Formula; Space group; Functional; Bulk modulus B [GPa]
CsTa14Be14N35; #147; ML-r²SCAN; 119
NaCa7Al4Nb4O24; #215; ML-r²SCAN; 189